Calculated results with some random noise added

Within approximate HSE06, F_O + V_O complex [+1] in monoclinic ZrO2 is found to have a migration energy (within the (1 0 0) plane) of 2.49 eV.

O-site Cl with an adjacent O vacancy, q = +3 in Sc2O3 (bixbyite) was studied in approximate r2SCAN, where its kinetic barrier to long-range diffusion (in all three dimensions) equals 2 eV.

Interstitial P atoms in charge state -1 in Y3Al5O12 (garnet) was studied in approximate r2SCAN (remark: In r2SCAN a form with the displaced host atom further from the guest, or the host further rearranged, lies up to 0.3 eV below the lowest compact form), where its migration enthalpy (in all three dimensions) equals 0.33 eV.

Within approximate r2SCAN, the Zr_Sn-V_Sn pair in the -4 charge state in SnO2 (rutile) is found to have an activation energy for migration (in all three dimensions) of 3.03 eV.